ML-r²SCAN predicts that cubic Hf11Ni60C6 [#229] has an abs((N_↑ − N_↓)/(N_↑ + N_↓)) at E_F of 23.9 %.